Task: estimate the ML-r²SCAN result for the point defect $\mathrm{Va_{Ir}}^{×}$ in Ni$_3$Ir$_3$Cu$_2$ in C2/m, No. 12 (in the iridium-rich limit).
Answer: formation energy 1.44 eV

Task: estimate the ML-r²SCAN result for a neutral S vacancy in AlPS4 in I-4 (S-rich).
Answer: formation energy 1.78 eV

Q: What does ML-r²SCAN give for the point defect $\mathrm{Va_{Sc}}^{×}$ in Sc$_5$Al$_3$ in I4/mcm, No. 140 (in the scandium-rich limit)?
A: The formation energy is 1.82 eV.

Task: estimate the ML-r²SCAN result for the point defect $\mathrm{Va_{O}}^{×}$ in Cu$_3$SiO$_4$ in C2/m, No. 12 (in the oxygen-rich limit).
Answer: formation energy 3.65 eV

Task: estimate the ML-r²SCAN result for the point defect $\mathrm{Va_{O}}^{×}$ in Ca$_2$GeO$_4$ in Pna2$_1$, No. 33 (in the oxygen-rich limit).
Answer: formation energy 4.11 eV

Q: What does ML-r2SCAN+rVV10 give for the point defect $\mathrm{Va_{Al}}^{×}$ in La$_5$Al$_3$Ga$_2$Si$_{10}$ in Immm, No. 71 (in the aluminum-rich limit)?
A: The formation energy is 0.51 eV.

Q: What does ML-r2SCAN+rVV10 give for the point defect $\mathrm{Va_{Te}}^{×}$ in KSr$_7$Bi$_3$Te$_3$ in R3, No. 146 (in the tellurium-rich limit)?
A: The formation energy is 4.62 eV.

Q: What does ML-r²SCAN give for the point defect $\mathrm{Va_{Co}}^{×}$ in Fe$_2$Co$_3$ in P4/nmm, No. 129 (in the cobalt-rich limit)?
A: The formation energy is 2.03 eV.

Q: What does ML-r²SCAN give for a neutral Ca vacancy in CaMg15Si8 in Pm (Ca-rich)?
A: The formation energy is 2.47 eV.

Task: estimate the ML-r2SCAN+rVV10 result for the point defect $\mathrm{Va_{Sb}}^{×}$ in Ge$_2$SbSe$_2$ in P6$_3$/mmc, No. 194 (in the antimony-rich limit).
Answer: formation energy 0.92 eV

Q: What does ML-r2SCAN+rVV10 give for the point defect $\mathrm{Va_{Se}}^{×}$ in NiCaSe$_2$ in I-42d, No. 122 (in the selenium-rich limit)?
A: The formation energy is 2.74 eV.

Task: estimate the ML-r2SCAN+rVV10 result for the point defect $\mathrm{Va_{Se}}^{×}$ in MoSeO in R3m, No. 160 (in the selenium-rich limit).
Answer: formation energy 2.76 eV